Values estimated by a neural network for known or invented materials (not first-principles results).

Crystal, Symmetry, Method, Remark, Predicted Eg (direct) [eV]
Li₂CaLu₂Ta₂ZrO₁₂, I4₁/acd, ML-r2SCAN, -, 3.9
Rb(NH₃)Cl, Cmc2₁, ML-HSE06, -, 6.0
ordered Rb₀.₅Na₀.₅MgAs, P4mm, ML-r2SCAN+rVV10, -, 1.5
CaTlO2I, I4mm, ML-r2SCAN+rVV10, -, 1.5
Na₂MnBr₆, P2₁/c, ML-r2SCAN+U+rVV10, -, 0.6
ordered Rb₂Ba₀.₅Sr₀.₅TeS, P2₁/c, ML-HSE06, -, 2.9
HgCa₄Te₅, I-4, ML-r2SCAN+rVV10, -, 2.1
MgF₂, P-62m, ML-HSE06, -, 9.2
CON₂S₂, P2₁2₁2₁, ML-HSE06, -, 3.4
KCrTiS₄, Cm, ML-r2SCAN, -, 0.8
Sr2LuO3(O2), Cm, ML-r2SCAN, -, 1.0
CoIn2F6, P-1, ML-r2SCANh, -, 3.1
Zn₄ZrN₄, Pnnm, ML-r2SCAN, -, 1.3
CsLuMnSe₃, Cmcm, ML-HSE06, -, 3.0
Y₃PuO₄Br₄, Pmm2, ML-r2SCAN, -, 0.8
Cs₈NdMg₂₈Sb₇Te₂₃, P2/m, ML-HSE06, 4f levels left out, 1.8